Surrogate-model predictions for known or invented materials (not calculations)

When RhInZnMg2 (#11) is calculated with ML-r2SCAN meta-GGA, the Poisson's ratio ν is 0.350.